Approximate values: calculated results with some random noise added.

Applied to a C-on-Ga substitution next to a P-on-N substitution (C_Ga–P_N) in alpha-gallium nitride (remark: C_Ga–P_N can rearrange into a lower defect), approximate r²SCAN gives the metastable transition level ε(+4/+3) measured from the VBM as about -0.64 eV.
Note that the approximate r²SCAN ΔE_seg (bulk Si → interface) for substitutional Be on Ge or Si sites at the Si0.75Ge0.25/Si(001) interface (sheet concentration of 1.69×10¹⁴ atoms/cm²) (remark: the alloy is an ordered stand-in) is about -0.27 eV.
With approximate r2SCAN with HSE06 band edges, the Schottky barrier Φ_p for a film of Zr3Si2 on Si(001), with interfacial Sr (remark: this method failed its lab check) is 0.87 eV.
The segregation energy relative to the bulk obtained with approximate HSE06+SOC for sample 3 of the contact of amorphous Ni0.50Ge0.50 on germanium with Ge replaced by P at plane 3, site 1 (4 Ge neighbours) is -0.7 eV.
In this work, the ΔE_seg (bulk Si → interface) for B in place of Ge or Si at the interface of Ge on Si(110) (1.59×10¹⁴ per cm²) at the approximate HSE06 level is -0.43 eV.
The transition level ε(+1/0) measured from the VBM that approximate PBE0 assigns to S on O's site next to interstitial O in α-quartz SiO2 (P3221) is about 3.1 eV.
As for the GaAs/Ge(001) heterojunction with Se replacing an interfacial Ge atom (sheet concentration of 1.55×10¹⁴ atoms/cm²), the ΔE_seg (bulk Ge → interface) with approximate r²SCAN comes out at about -0.4 eV.
For the binding energy of the complex (positive = bound) for neutral pair from neutral constituents of C on N's site next to interstitial H in h-BN (P63/mmc), approximate HSE06 yields about 3.74 eV.
Modelling SnO/MoSeTe bilayer with approximate r2SCAN+rVV10 with HSE06 band edges, one finds that the conduction band offset E_c(SnO) − E_c(MoSeTe) is about 1.20 eV.
Modelling In migration by the vacancy mechanism in AlN (P63mc, wurtzite, on Al's site, paired with a vacancy of Al, charge -3) with approximate r²SCAN, one finds that the upper limit on E_mig for 3D diffusion is 2.81 eV.
The approximate r2SCAN+rVV10 with HSE06 band edges valence band offset E_v(GeO2) − E_v(P) for a tetragonal GeO2(100)/orthorhombic P(010) heterostructure is -4.68 eV.
Approximate HSE06 predicts the binding energy of the complex (positive = bound) for neutral pair from neutral constituents for Y on Hf's site next to Y on Hf's site in HfSiO4 (I41/amd) to be about 0.5 eV.
With approximate r²SCAN, the E(d = 3.79 Å) − E(nearest pair) for q = 0 (lowest found) for a Cl-on-O substitution next to a Na-on-Zn substitution (Cl_O–Na_Zn) in wurtzite zinc oxide (No. 186) is -0.03 eV.
Going by approximate HSE06+SOC, the segregation energy relative to the bulk for substitutional Se on Si site 2 (3 Ge and 1 Si neighbours) in plane 3 of the a-Ti0.50(Si,Ge)0.50/Si0.5Ge0.5 contact (wide sample 3) should be -1.4 eV.
The value we adopt for the approximate r2SCAN with HSE06 band edges Schottky barrier Φ_p of a film of Mo2N on Ge(111) (remark: this method failed its lab check) is -0.1 eV.
The approximate r2SCAN+rVV10 with HSE06 band edges result for the valence band offset E_v(BN) − E_v(Zr2N2S) of a hexagonal BN(0001)/hexagonal Zr2N2S(0001) heterostructure is -0.54 eV.
